Surrogate-model predictions

1. monoclinic HfO2, Nb on Hf's site next to interstitial Li: ML-HSE06 association energy for Nb_Hf(0) + Li_i(+1) → Nb_Hf–Li_i(+1) 0.18 eV
2. wurtzite GaN, iron substituting for gallium next to an iodine atom occupying a nitrogen site: ML-HSE06 (remark: shallow levels aren't counted) E_C − ε(+2/+1) 1.88 eV